AlI₂ (R3c)
functional: ML-r²SCAN+rVV10
effective mass of electrons in the (001) plane: 0.95 m_e